1. Hf (space group P63/mmc), dilute Bi solute: ML-r2SCAN heat of solution from its element -0.21 eV
2. tetragonal tin (space group I4<sub>1</sub>/amd), dilute Ir dopant: ML-r2SCAN heat of solution from its element 0.24 eV
3. hexagonal zirconium (space group P6<sub>3</sub>/mmc), dilute Sb dopant: ML-r2SCAN heat of solution from its element -1.50 eV
4. hexagonal vanadium (space group P6/mmm), dilute Ru dopant: ML-r2SCAN heat of solution from its element -0.98 eV
5. Cu (space group Fm-3m), dilute La solute: ML-r2SCAN heat of solution from its element 2.32 eV
6. platinum, dilute Sb dopant: ML-r2SCAN heat of solution from its element -0.57 eV
7. hexagonal close-packed molybdenum, dilute Ru dopant: ML-r2SCAN heat of solution from its element 0.24 eV